Surrogate-model predictions

formula  symmetry  system  method  remark  result
2H-MoS2  P63/mmc  Ga_Mo-Se_S pair  ML-predicted HSE06  shallow levels aren't counted  transition level below conduction band (-2/-3) 0.32 eV
C  Fd-3m  complex of Ni in place of one C atom and a C atom at an interstitial site  surrogate HSE06  shallow levels aren't counted  depth of the +2/+1 level below the CBM 4.67 eV
zincite (ZnO)  -  complex of one Mo atom in place of a host Zn atom and the Cu interstitial at nearest-neighbour separation  ML-HSE06  shallow levels aren't counted  distance of the +5/+3 level below the conduction band 2.24 eV
4H-SiC  P63mc  Be on Si's site next to interstitial vanadium (V, which isn't a vacancy)  ML-HSE  shallow levels aren't counted  transition level ε(0/+1) measured down from the CBM 1.74 eV